Estimated by a model fitted to DFT

Crystal & Space group & System & Method & Remark & Result \\
\hline
IGZO & P2/m, no. 10 & defect pair of fluorine at an interstitial site and a niobium-on-indium substitution, an ordered alloy & surrogate HSE06 hybrid DFT & - & binding energy of the complex for $\mathrm{Nb_{In}}$ (q = +2) + $\mathrm{F_{i}}$ (q = -1) -> ($\mathrm{Nb_{In}}$-$\mathrm{F_{i}}$) (q = +1) (positive if bound) 0.86 eV \\
zinc-blende silicon carbide & - & defect pair of a tantalum-on-carbon substitution and a phosphorus-on-silicon substitution & surrogate HSE06 hybrid DFT & - & binding energy of the complex for $\mathrm{P_{Si}}$ (q = +1) + $\mathrm{Ta_{C}}$ (q = +1) + e⁻ -> ($\mathrm{P_{Si}}$-$\mathrm{Ta_{C}}$) (q = +1) (positive if bound) 0.22 eV \\
Al2O3 & R-3c & Fe migration by the interstitial mechanism, corundum, charge +4 & ML-estimated r2SCAN meta-GGA & - & migration barrier 4.25 eV \\
cubic Sc2O3 & Ia-3 & interstitial Be next to interstitial F & ML-predicted HSE06 hybrid DFT & - & binding energy of the complex for $\mathrm{Be_{i}}$ (q = +2) + $\mathrm{F_{i}}$ (q = 0) -> ($\mathrm{Be_{i}}$-$\mathrm{F_{i}}$) (q = +2) (positive if bound) 0.29 eV \\
zinc-blende SiGe & - & defect pair of manganese at an interstitial site and a palladium-on-germanium substitution, an ordered alloy & surrogate HSE06 hybrid DFT & shallow levels aren't counted & ε(0/-) − E$_v$ 0.87 eV \\
quartz-type germanium dioxide & - & defect pair of lithium at an interstitial site and an aluminum-on-germanium substitution & ML-HSE06 hybrid DFT & - & binding energy of the complex for neutral defects (positive if bound) 4.98 eV \\
magnesium oxide & - & defect pair of copper at an interstitial site and a nitrogen-on-oxygen substitution & ML-HSE06 hybrid DFT & - & binding energy of the complex for $\mathrm{N_{O}}$ (q = +1) + $\mathrm{Cu_{i}}$ (q = +2) -> ($\mathrm{N_{O}}$-$\mathrm{Cu_{i}}$) (q = +3) (positive if bound) -0.17 eV \\
silicon & - & defect pair of vanadium at an interstitial site and germanium on a lattice site & ML-predicted HSE06 hybrid DFT & - & binding energy of the complex for E$_F$ at the CBM (positive if bound) 0.03 eV \\
rutile TiO2 & P42/mnm & Br on O's site next to F on O's site & ML-HSE06 hybrid DFT & shallow levels aren't counted & ε(2+/+) − E$_v$ 3.12 eV \\
alpha-quartz silica & P3$_2$21, no. 154 & defect pair of a tellurium-on-oxygen substitution and a niobium-on-silicon substitution & estimated HSE06 hybrid DFT & - & binding energy of the complex for $\mathrm{Nb_{Si}}$ (q = -1) + $\mathrm{Te_{O}}$ (q = 0) -> ($\mathrm{Nb_{Si}}$-$\mathrm{Te_{O}}$) (q = -1) (positive if bound) 1.46 eV \\
tetragonal rutile tin dioxide & - & defect pair of a tantalum-on-tin substitution and a carbon-on-oxygen substitution & ML-estimated HSE06 hybrid DFT & - & binding energy of the complex for $\mathrm{C_{O}}$ (q = +2) + $\mathrm{Ta_{Sn}}$ (q = +1) -> ($\mathrm{C_{O}}$-$\mathrm{Ta_{Sn}}$) (q = +3) (positive if bound) -0.71 eV \\
monoclinic ZrO2 & P21/c & Ge on Zr's site next to interstitial Li & ML-predicted HSE06 hybrid DFT & - & binding energy of the complex for $\mathrm{Ge_{Zr}}$ (q = 0) + $\mathrm{Li_{i}}$ (q = +1) -> ($\mathrm{Ge_{Zr}}$-$\mathrm{Li_{i}}$) (q = +1) (positive if bound) 0.54 eV \\
polar orthorhombic hafnium oxide & Pca2$_1$, no. 29 & defect pair of an iodine-on-oxygen substitution and an aluminum-on-hafnium substitution & ML-HSE06 hybrid DFT & - & binding energy of the complex for $\mathrm{Al_{Hf}}$ (q = +1) + $\mathrm{I_{O}}$ (q = +3) -> ($\mathrm{Al_{Hf}}$-$\mathrm{I_{O}}$) (q = +4) (positive if bound) 2.8 eV \\
c-indium oxide & - & defect pair of a sulfur-on-oxygen substitution and a molybdenum-on-indium substitution & ML-HSE06 hybrid DFT & - & binding energy of the complex for E$_F$ at midgap (positive if bound) -0.42 eV \\
β-silicon nitride & - & defect pair of a tin-on-silicon substitution and an indium-on-silicon substitution & ML-HSE06 hybrid DFT & - & binding energy of the complex for $\mathrm{In_{Si}}$ (q = -1) + $\mathrm{Sn_{Si}}$ (q = -2) -> ($\mathrm{In_{Si}}$-$\mathrm{Sn_{Si}}$) (q = -3) (positive if bound) -0.81 eV \\
zinc-blende boron nitride & - & defect pair of an yttrium-on-boron substitution and a manganese-on-boron substitution & estimated HSE06 hybrid DFT & shallow levels aren't counted & ε(+/0) − E$_v$ 1.93 eV \\
HZO & Pc, no. 7 & defect pair of cobalt at an interstitial site and a beryllium-on-hafnium substitution, an ordered alloy & ML-predicted HSE06 hybrid DFT & shallow levels aren't counted & ε(0/-) − E$_v$ 3.43 eV \\
wurtzite ZnO & P63mc & Ba on Zn's site next to interstitial Fe & surrogate HSE06 hybrid DFT & shallow levels aren't counted & ε(3+/2+) − E$_v$ 0.29 eV \\
2H-WS2 & P63/mmc & Mg on W's site next to interstitial N & estimated HSE06 hybrid DFT & - & binding energy of the complex for $\mathrm{Mg_{W}}$ (q = -2) + $\mathrm{N_{i}}$ (q = 0) -> ($\mathrm{Mg_{W}}$-$\mathrm{N_{i}}$) (q = -2) (positive if bound) 1.37 eV \\
gallium nitride & - & $\mathrm{Fe_{i}}$ migration, charge state 0 & ML-estimated r2SCAN meta-GGA & - & migration barrier 0.92 eV \\
hexagonal lanthanum oxide & P$\bar{3}$m1, no. 164 & defect pair of a germanium-on-lanthanum substitution and a chlorine-on-oxygen substitution & ML-HSE06 hybrid DFT & shallow levels aren't counted & E$_c$ − ε(2+/0) 1.95 eV \\
aluminum nitride & - & defect pair of oxygen at an interstitial site and a tin-on-aluminum substitution & surrogate HSE06 hybrid DFT & - & binding energy of the complex for $\mathrm{Sn_{Al}}$ (q = +1) + $\mathrm{O_{i}}$ (q = 0) -> ($\mathrm{Sn_{Al}}$-$\mathrm{O_{i}}$) (q = +1) (positive if bound) -0.02 eV \\
yttrium oxide & Ia$\bar{3}$, no. 206 & $\mathrm{Ge_{i}}$ migration, bixbyite, charge state +2 & ML-r2SCAN meta-GGA & - & migration barrier 1.45 eV \\
Cu2O & Pn-3m & P on Cu's site next to Sn on Cu's site & ML-predicted HSE06 hybrid DFT & shallow levels aren't counted & E$_c$ − ε(0/-) 0.18 eV \\
zircon-type hafnium silicate & - & defect pair of a tantalum-on-silicon substitution and an antimony-on-silicon substitution & surrogate HSE06 hybrid DFT & shallow levels aren't counted & ε(-/2-) − E$_v$ 6.06 eV \\
titanium nitride & - & migration of the $\mathrm{Sn_{N}}$–$\mathrm{V_{N}}$ pair & ML-r2SCAN meta-GGA & - & migration barrier 3.98 eV \\
indium phosphide & - & defect pair of nickel at an interstitial site and a gallium-on-indium substitution & ML-predicted HSE06 hybrid DFT & - & binding energy of the complex for $\mathrm{Ga_{In}}$ (q = 0) + $\mathrm{Ni_{i}}$ (q = +2) -> ($\mathrm{Ga_{In}}$-$\mathrm{Ni_{i}}$) (q = +2) (positive if bound) 0.11 eV \\
tantalum nitride & P$\bar{6}$m2, no. 187 & migration of the $\mathrm{Bi_{N}}$–$\mathrm{V_{N}}$ pair, WC-type & surrogate r2SCAN meta-GGA & - & migration barrier 5.25 eV \\